{"compound": "Ga₁₅MnY₁₆O₄₈", "space_group": "Pm, No. 6", "method": "ML-DFT-r2SCAN", "me* [m₀]": 13.6}
{"compound": "amorphous Al41Mg32Hf27 oxide", "method": "ML-r2SCAN+rVV10", "remark": "a learned potential made the glass", "elastic modulus [GPa]": 142}
{"compound": "AlAg₄Ti", "space_group": "C2/m, No. 12", "method": "ML-DFT-r2SCAN", "formation energy from the elements [eV/atom]": -0.05}
{"compound": "NiY2O4", "space_group": "Imma", "system": "(001) surface, from the bulk band edges", "method": "ML-DFT-HSE06", "ionisation energy [eV]": 6.69}
{"compound": "Rh₃Zr₂In", "space_group": "P4/nmm, No. 129", "method": "ML-DFT-r2SCAN", "shear modulus G [GPa]": 40.1}
{"compound": "Bi₂SrO₄", "space_group": "C2/m, No. 12", "system": "antisite Bi on the Sr sublattice (Bi(Sr)), under the most favorable growth conditions for the defect", "method": "ML-r2SCAN+rVV10 with HSE06 band edges", "remark": "further charges may be stable", "defect formation energy E^f for a mid-gap Fermi level [eV]": -0.42}
{"compound": "Ge₂Pb₃Si₃O₁₁", "space_group": "P6̄, No. 174", "system": "temperature: 300", "method": "ML-DFT-r2SCAN", "κL (avg., isotopically pure, 300 K, r2SCAN-BTE) [W m-1 K-1]": 1.03}
{"compound": "SrHf0.5Sn0.5O3/Ba0.5Pb0.5SnO3 on NdScO3(001)", "method": "an ML model of a dielectric-dependent hybrid+SOC", "remark": "this method failed a lab check", "conduction-band edge of the second layer above that of the first layer [eV]": -3.02}
{"compound": "Ce(001) coating on BaO-terminated BaZrO₃(001) (cubic perovskite structure)", "method": "ML-r2SCAN+rVV10 with HSE06 band edges", "n-type Schottky barrier height [eV]": 0.41}
{"compound": "amorphous Bi54Ni32Ti14 oxide", "method": "ML-r2SCAN+rVV10", "remark": "a learned potential made the glass", "formation energy [eV/atom]": -1.68}
{"compound": "single-layer arsenene on a Ca₂N electrode", "method": "ML-r2SCAN+rVV10 with HSE06 band edges", "remark": "this method failed a lab check", "n-type Schottky barrier height [eV]": 0.56}
{"compound": "amorphous P46Ga21Se33", "method": "ML-DFT-r2SCAN", "remark": "a learned potential made the glass", "DC dielectric constant": 12.1}